Surrogate-model predictions

Crystal  Symmetry  System  Theory  Result
hafnium dioxide (HfO2)  #29  copper-hydrogen pair (Cu_i–H_i)  ML-predicted HSE06 hybrid DFT  pairing energy for Cu_i⁻ + H_i⁻ ⇌ (Cu_i–H_i)²⁻ (positive if bound) 0.39 eV
α-quartz silicon dioxide  #154  aluminum-beryllium pair (Al_Si–Be_Si)  ML-predicted HSE06 hybrid DFT  pairing energy for neutral defects (positive if bound) 1.42 eV
zinc(II) oxide (ZnO)  -  nitrogen-tantalum pair (N_O–Ta_Zn)  surrogate HSE06 hybrid DFT  pairing energy for N_O⁻ + Ta_Zn³⁺ ⇌ (N_O–Ta_Zn)²⁺ (positive if bound) 2.22 eV
HfZrO4  Pc  Sc on Hf's site next to Y on Hf's site, an ordered alloy  ML-predicted HSE06 hybrid DFT  pairing energy for Sc_Hf⁺ + Y_Hf⁰ ⇌ (Sc_Hf–Y_Hf)⁺ (positive if bound) 0.96 eV
4H-silicon carbide  -  carbon-palladium pair (C_Si–Pd_C)  ML-HSE06 hybrid DFT  pairing energy for neutral defects (positive if bound) 2.28 eV
gallium(III) nitride (GaN)  -  manganese-niobium pair (Mn_Ga–Nb_Ga)  estimated HSE06 hybrid DFT  pairing energy for Mn_Ga⁻ + Nb_Ga²⁺ ⇌ (Mn_Ga–Nb_Ga)⁺ (positive if bound) 1.23 eV